To the reader: each result here is what a machine-learned model estimates the named functional would give, not a calculation or measurement. Some random noise has been added.

At the surrogate r2SCAN+rVV10 level, the relaxed work of separation (impurity left on the energetically preferred surface) for Cu(111) deposited over 0.39 ML of Cr on La2SiO5(100) (X1 oxyorthosilicate structure) (remark: this method failed a lab check: a work of adhesion's change between two substrates) is 1.4 J/m².
Within surrogate r2SCAN+rVV10, the relaxed interfacial work of separation for the W(110)/C-ended ζ-Fe2N-type W2C(110) junction incorporating 1/4 ML of Mg (remark: this method has passed no lab check, and failed one on pairs that react) comes to about 3.1 J/m².
For reference, the surrogate r2SCAN dopant segregation energy (best interface site relative to the semiconductor interior, negative if the interface is preferred) for a single Ru interstitial at the junction of NiSi (MnP type) and SiGe(001) (remark: an idealized interface) is -2.05 eV.
If you need the neutral-pair binding energy (positive when the pair is more stable than its separate neutral parts) for Te at a site normally held by N paired with Br on the N sublattice at nearest-neighbour distance in Si3N4, surrogate HSE06 gives about 0.33 eV.
The surrogate r2SCAN result for the interface segregation energy (lowest-energy interface site minus semiconductor bulk site) of the Er/Si(001) heterointerface hosting one Zr atom in an interstitial position (remark: an idealized interface) is about -1.4 eV.
The neutral-state binding energy obtained with surrogate HSE06 for one Li atom in place of a host In atom as a nearest neighbour of a single As vacancy in In0.5Ga0.5As, with In and Ga in alternate (001) planes (the real alloy is mostly random) is 1.52 eV.
The interfacial work of separation that surrogate r2SCAN+rVV10 assigns to Ir(001) deposited over B at a dose of 7.9e14 cm^-2 on zircon-type YVO4(100) (remark: this method failed a lab check: a work of adhesion's change between two substrates) is 0.9 J/m2.
